Provenance: each value below was estimated by a machine-learned model emulating the named method, and none was calculated or measured. Some random noise has been added.

Applied to a P–Cu defect pair (P_{Zn}–Cu_{i}) in cubic ZnS, ML-HSE06 gives the association energy (neutral defects, energy cost of separating the pair) as 2.5 eV.
Applied to the Ni$_{i}$-Vac$_{S}$ associate in zinc-blende ZnS, ML-HSE06 gives the complex binding energy (positive if bound) for neutral pair from neutral constituents as 2.6 eV.
Here the binding energy (positive if they attract) (between neutral defects) for a sulfur–vacancy defect pair (S_Te–V_Zn) in cubic ZnTe is given by ML-HSE06 as 0.3 eV.
The short answer is that the ML-HSE06 binding energy (positive if they attract) (between neutral defects) for N_O–La_Zn in B4 ZnO is about 1.72 eV.
Question: For Al on Zn's site next to interstitial N in zinc-blende ZnS (F-43m), what is the pair binding energy (energy released on pairing) for neutral pair from neutral constituents in ML-HSE06? Answer: 3.6 eV.
The ML-HSE06 result for the binding energy of the complex (neutral defects, > 0 is attractive) of a complex of the Co interstitial and a Ca dopant on a Zn site in zincblende ZnS is 0.7 eV.
At the ML-HSE06 level, the binding energy Eb (> 0 is attractive) for neutral pair from neutral constituents for the Cd_La–Cu_La pair in A-lanthanum oxide is 0.08 eV.
For a system consisting of the Cr–Ta complex (Cr_{i}–Ta_{Ce}) in ceria (CeO2), the ML-HSE06 complex binding energy (neutral pair from neutral constituents, isolated defects minus complex) is 1.32 eV.
In ML-HSE06, the pair binding energy for neutral pair from neutral constituents (energy cost of separating the pair) associated with a vacancy of O next to As on Hf's site in HfO2 (Pca21) is 1.49 eV.
For the binding energy (positive if bound) for neutral pair from neutral constituents of a complex of a B interstitial and the Sb vacancy in GaSb, ML-HSE06 yields 3.6 eV.
What does ML-HSE06 give for the Eb for neutral pair from neutral constituents (energy cost of separating the pair) of a vacancy of O next to interstitial Ni in hexagonal La2O3 (P-3m1)? about 2.1 eV.
The binding energy (positive if they attract) (between neutral defects) for the F_O-Te_O associate in cuprite (Cu2O), according to ML-HSE06, is 0.7 eV.
